Machine-learning estimates, not calculations

- Sc₅Si₃(0001) (P6₃/mcm) on a RbErS₂(0001) (R-3m) substrate: ML-r2SCAN+rVV10 (remark: this method failed a lab check: work of separation) ideal work of separation (W_sep) 1.12 J/m²
- NaRhO₂(10-14) (R-3m) on a HfSiO₄(110) (I4₁/amd) substrate: ML-r2SCAN+rVV10 ideal work of separation (W_sep) 1.1 J/m²
- CuAl₂(110) (I4/mcm) on a Ni(111) (Fm-3m) substrate: ML-r2SCAN+rVV10 ideal work of separation (W_sep) 4.21 J/m²
- P63/mmc C(0001) on F-43m AlSb(110): ML-r2SCAN+rVV10 (remark: this method failed a lab check: work of separation) ideal work of separation (W_sep) 0.22 J/m²